Surrogate-model predictions

crystal	symmetry	system	functional	result
monoclinic ZrO2	P21/c	interstitial Ni next to interstitial O	ML-HSE	binding energy (positive if they attract) (Ni_i(0) + O_i(-2) → Ni_i–O_i(-2)) 0.47 eV
hexagonal lanthanum oxide	P-3m1	strontium–magnesium complex (Sr(La)–Mg(La))	ML-HSE	binding energy (positive if they attract) (between neutral defects) 0.77 eV
zinc-blende InP	F-43m	Cd on In's site next to Ga on P's site	estimated HSE	binding energy (positive if they attract) (between neutral defects) 1.29 eV
C	Fd-3m	vacancy of C next to interstitial F	ML-HSE	binding energy (positive if they attract) (v_C(+1) + F_i(-1) → v_C–F_i(0)) 5.01 eV
alpha-alumina	-	lithium–beryllium complex (Li(Al)–Be(Al))	ML-estimated HSE	binding energy (positive if they attract) (Be_Al(-1) + Li_Al(0) → Be_Al–Li_Al(-1)) 0.8 eV
4H-silicon carbide	-	titanium–carbon complex (Ti(Si)–C(Si))	estimated HSE	binding energy (positive if they attract) (between neutral defects) 0.07 eV
monoclinic IGZO	P2/m	sodium–beryllium complex (Na(In)–Be(Zn)), an ordered alloy	estimated HSE	binding energy (positive if they attract) (Be_Zn(0) + Na_In(-2) → Be_Zn–Na_In(-2)) 0.09 eV
wurtzite GaN	P63mc	B on Ga's site next to Cl on N's site	ML-estimated HSE	binding energy (positive if they attract) (between neutral defects) 1.26 eV
diamond cubic silicon	Fd-3m	silicon–copper complex (Si(i)–Cu(i))	ML-predicted HSE	binding energy (positive if they attract) (between neutral defects) 1.43 eV
rhombohedral lanthanum aluminate	-	tantalum–nitrogen complex (Ta(Al)–N(O))	ML-predicted HSE	binding energy (positive if they attract) (N_O(+1) + Ta_Al(+2) → N_O–Ta_Al(+3)) -0.06 eV
wurtzite aluminum nitride	P6_3mc	selenium–manganese complex (Se(N)–Mn(Al))	ML-predicted HSE	binding energy (positive if they attract) (Mn_Al(0) + Se_N(+1) → Mn_Al–Se_N(+1)) 0.65 eV
beta-Ga2O3	C2/m	F on O's site next to interstitial Ga	ML-predicted HSE	binding energy (positive if they attract) (F_O(+1) + Ga_i(+3) → F_O–Ga_i(+4)) -1.16 eV